These calculated values have been blurred a little, so none is exact

{"compound": "monoclinic ZrO2", "system": "extra, interstitial F atom beside Ca substituting for Zr", "method": "approximate HSE06", "remark": "Ca_Zr–F_i(-1) can rearrange into a lower defect; the host may rearrange around Ca_Zr–F_i(-1); Ca_Zr–F_i can rearrange into a lower defect", "-1/-3 thermodynamic level below the CBM [eV]": 2.81}
{"compound": "c-BN", "system": "C_N-V_B pair", "method": "approximate HSE06", "remark": "C_N–v_B can rearrange into a lower defect", "distance of the 0/-1 level below the conduction band [eV]": 3.62}
{"compound": "β-Ga2O3", "system": "Ti in place of one Ga atom", "method": "approximate HSE06", "transition level below conduction band (+1/0) [eV]": 1.02}
{"compound": "α-quartz SiO2", "system": "vacancy of Si next to interstitial H", "method": "approximate HSE06", "remark": "v_Si–H_i(-3) may not be converged", "charge transition level (-2/-3) below the conduction band minimum [eV]": 4.13}
{"compound": "zinc-blende GaAs", "space_group": "F-43m", "system": "first-neighbour pair formed by a single Ga vacancy and As substituting for Ga", "method": "approximate HSE06", "remark": "As_Ga–v_Ga can rearrange into a lower defect", "-1/-2 thermodynamic level below the CBM [eV]": -0.07}
{"compound": "polar orthorhombic HfO2", "system": "interstitial O adjacent to an interstitial H atom", "method": "approximate HSE06", "CBM-referenced depth of ε(+1/-1) [eV]": 4.06}